Estimated by a model fitted to DFT

{"formula": "P-3m1 Ta2C(10-10) on Pnma BaCu2Se2(001)", "xc": "ML-r²SCAN+rVV10", "remark": "this method failed a lab check: work of separation", "work of separation [J/m2]": 3.54}
{"formula": "Ta2GaC(0001) (P63/mmc) on a NdPt2(110) (Fd-3m) substrate", "xc": "ML-r²SCAN+rVV10", "work of separation [J/m2]": 4.23}
{"formula": "PaN(100) (Fm-3m) on a NbSe3(001) (P21/m) substrate", "xc": "ML-r²SCAN+rVV10", "work of separation [J/m2]": 2.27}
{"formula": "LiZn(111) (Fd-3m) on a KInTe2(100) (I4/mcm) substrate", "xc": "ML-r²SCAN+rVV10", "remark": "this method failed a lab check: work of separation", "work of separation [J/m2]": 0.74}